Estimated by a model fitted to DFT

| crystal | space group | case | functional | neutral complex dissociation energy [eV] |
|---|---|---|---|---|
| α-quartz SiO2 | P3221 | nearest-neighbor pair of substitutional tin on the silicon sublattice and a copper atom occupying a silicon site | ML-predicted HSE06 | 0.47 |